Estimates for ideal, clean interfaces

## ThOTe(001)/Ba₃TiS₅(001) interface
ML-predicted r2SCAN+rVV10 results
W_sep: 0.59 J m-2

## Ag(110)/Gd₂BiO₂(103) interface
ML-predicted r2SCAN+rVV10 results
W_sep: 1.19 J m-2

## HoTl(100)/Cu(110) interface
ML-predicted r2SCAN+rVV10 results
W_sep: 3.25 J m-2

## IrO₂(100) (rutile type) with an In(101) overlayer
ML-predicted r2SCAN+rVV10 results
remark: this method has passed no lab check, and failed one on pairs that react
W_sep: 2.46 J m-2